Estimates, from a fitted model

Columns: ML-estimated formation enthalpy per atom [eV/atom]; ML-estimated volume per atom [Å³]
orthorhombic ScZn₃ (Pnma) is -0.39 16.55
SeO is -0.55 18.76
Ni₂C is 0.07 9.23
cubic Au₂OAl (Pm3̄m) is -1.02 14.62
orthorhombic Sm₃IO₄ (Cmcm) is -3.52 18.80
Zn₂Ni is -0.24 13.10
NbCr is 0.00 14.97
Er₃Al₅Se₁₂ is -1.47 24.6